{"formula": "Ta4As3PO16", "sg": "P-1", "xc": "ML-HSE06", "ε∞": 3.92}
{"formula": "VInFe2F9", "sg": "C2/c", "xc": "ML-HSE06", "ε∞": 2.64}
{"formula": "orthorhombic KRb2Zn3Sb3", "sg": "Pmm2", "xc": "ML-HSEsol", "ε∞": 8.5}
{"formula": "orthorhombic C13H14Cl2ZnN2", "sg": "Imm2", "xc": "ML-r2SCAN+rVV10 and HSE06", "ε∞": 2.86}
{"formula": "monoclinic LiBeGa2Ni2O8", "sg": "C2/m", "xc": "ML-r2SCAN", "electronic contribution to the dielectric constant from r2SCAN": 6.05}
{"formula": "orthorhombic UPa3Tl12S16", "sg": "Cmmm", "xc": "ML-r2SCAN", "electronic contribution to the dielectric constant from r2SCAN": 7.78}
{"formula": "orthorhombic Y2Mn2O5", "sg": "Pnma", "xc": "ML-HSE06", "ε∞": 3.92}
{"formula": "triclinic Sr6HfTiMoO21", "sg": "P1", "xc": "ML-r2SCAN", "electronic contribution to the dielectric constant from r2SCAN": 3.36}
{"formula": "tetragonal KYC8O8", "sg": "P4/mcc", "xc": "ML-r2SCAN", "ε∞": 3.18}
{"formula": "tetragonal ordered PbZr0.5Hf0.5O3", "sg": "I4mm", "xc": "ML-r2SCAN", "electronic contribution to the dielectric constant from r2SCAN": 5.58}
{"formula": "trigonal Ba3Al4O9", "sg": "P-31c", "xc": "ML-r2SCAN", "ε∞": 3.03}
{"formula": "rhombohedral RbNi2Se3", "sg": "R-3m", "xc": "ML-r2SCAN", "ε∞": 10.9}
{"formula": "monoclinic ordered In0.25Ga0.75Si0.5Ge0.5N2", "sg": "P2_1", "xc": "ML-r2SCAN", "electronic contribution to the dielectric constant from r2SCAN": 5.74}
{"formula": "AgAuF4", "sg": "I4/mcm", "xc": "ML-r2SCAN", "ε∞": 3.86}
{"formula": "orthorhombic Tl3VSe4", "sg": "Pnma", "xc": "ML-HSE06", "ε∞": 8.1}
{"formula": "triclinic Ca7MgSnGe2Te5S8", "sg": "P-1", "xc": "ML-r2SCAN", "ε∞": 6.79}
{"formula": "monoclinic Ca3MgBr2Cl6", "sg": "P2/m", "xc": "ML-HSE06", "ε∞": 2.75}
{"formula": "PrRuO3", "sg": "Pnma", "xc": "ML-r2SCAN", "electronic contribution to the dielectric constant from r2SCAN": 9.5}
{"formula": "monoclinic KAlMo2O8", "sg": "Cm", "xc": "ML-HSE06", "ε∞": 2.80}
{"formula": "orthorhombic ScNb6P3O24", "sg": "Pmmm", "xc": "ML-r2SCAN", "ε∞": 4.39}
{"formula": "orthorhombic SrCu(PO4)F", "sg": "P2_12_12_1", "xc": "ML-HSE06", "ε∞": 2.91}
{"formula": "Ti3CO8", "sg": "P2/m", "xc": "ML-r2SCAN", "electronic contribution to the dielectric constant from r2SCAN": 5.47}
{"formula": "K2NaBiBr6", "sg": "P21/c", "xc": "ML-r2SCAN and r2SCAN+rVV10", "ε∞": 3.37}
{"formula": "tetragonal C8H16N4S2", "sg": "I-4c2", "xc": "ML-HSE06", "ε∞": 2.83}
{"formula": "triclinic LaTi11O20", "sg": "P-1", "xc": "ML-HSE06", "ε∞": 5.93}
{"formula": "monoclinic Mg2ZnGe2IrO9", "sg": "Cc", "xc": "ML-r2SCAN", "ε∞": 5.01}
{"formula": "monoclinic Tb2S3", "sg": "P2_1/m", "xc": "ML-r2SCAN", "electronic contribution to the dielectric constant from r2SCAN": 6.38}
{"formula": "Sr3TeO6", "sg": "R-3", "xc": "ML-r2SCAN", "electronic contribution to the dielectric constant from r2SCAN": 3.22}
{"formula": "cubic Y3AgF10", "sg": "Fm-3m", "xc": "ML-HSE06", "ε∞": 2.33}
{"formula": "trigonal V(OH)2", "sg": "P-3m1", "xc": "ML-r2SCAN", "electronic contribution to the dielectric constant from r2SCAN": 3.74}
{"formula": "HfS2O4", "sg": "P42/mbc", "xc": "ML-r2SCAN", "ε∞": 3.83}
{"formula": "rhombohedral MgZnSiO4", "sg": "R3", "xc": "ML-HSE06, on the structure from r2SCAN+U", "ε∞": 2.62}